Estimates, from a fitted model

Columns: ML-estimated forbidden gap [eV]; ML-estimated formation enthalpy [eV/atom]
silver molybdenum tungsten oxide Ag$_2$Mo$_{0.01}$W$_{0.99}$O$_4$: 3.25 -1.34
NaGaGe$_3$Te$_8$: 0.94 -0.31
KHoSiO$_3$F$_2$: 7.18 -3.56
cesium neodymium selenide CsNdSe$_2$: 2.95 -1.99
titanium cadmium tin sulfide TiCd$_2$SnS$_6$: 1.34 -0.87
La$_4$In$_3$SbSe$_{12}$: 1.35 -1.41
AlH$_5$CBr$_3$N$_2$: 4.00 -0.66
Ge$_3$H$_9$N: 4.77 0.02
GePbS$_{2.96}$O$_{0.04}$: 2.39 -0.50
EuC$_4$N$_3$H$_5$Cl$_2$: 2.99 -0.52
AgTl(PS$_4$)$_2$: 2.22 -0.26
cesium dysprosium titanium oxide Cs$_2$Dy$_2$Ti$_3$O$_{10}$: 3.45 -3.30
As$_2$CaS$_4$: 2.25 -0.78
rubidium magnesium nitride RbMgN: 1.64 -0.42
TaCoNO$_2$: 1.82 -1.75
monoclinic lanthanum samarium sulfide LaSm$_3$S$_6$ (space group P2$_1$/m): 2.25 -2.38
H5BrN2: 5.06 -0.29
Al$_{0.1215}$La$_{0.0135}$Ga$_{0.365}$In$_{0.5}$P: 2.01 -0.46
Rb0.75Cs0.25PPbO4: 4.28 -2.21
Cd3GeS2I4: 2.44 -0.59
orthorhombic Cs$_2$GeSe$_3$ (space group Cmce): 2.36 -1.06
KPSiS5 (space group P21/c): 3.36 -0.85
sodium indium selenide NaIn$_5$Se$_8$: 1.85 -0.72
orthorhombic lithium tin nitride LiSn$_2$N$_3$ (space group Cmc2$_1$): 2.05 -0.24
Ag$_3$S$_3$P: 2.38 -0.23
LaBSeO$_6$: 5.31 -2.33
strontium neodymium oxide SrNd$_2$O$_4$: 4.87 -3.53
orthorhombic Mg$_{0.5}$SiMn$_{0.5}$N$_2$ (space group Pna2$_1$): 3.75 -1.22
nickel magnesium chromium oxide Ni$_{0.05}$Mg$_{0.95}$Cr$_2$O$_4$: 3.00 -2.62
sodium tin gold sulfide NaSnAuS$_3$: 2.23 -0.60
cubic Sr$_{2.94}$Ca$_{0.06}$Bi$_{1.06}$N$_{0.97}$O$_{0.05}$ (space group Pm$\bar{3}$m): 0.89 -1.08
Rb2Mg3S4: 4.33 -1.64